compound  method  remark  separation energy per unit area [J/m2]
bilayer LiSnSbO3F(OH)  ML-r2SCAN+rVV10  this method failed a lab check  0.501
double-layer LiAuI4  ML-r2SCAN+rVV10  this method failed a lab check  0.247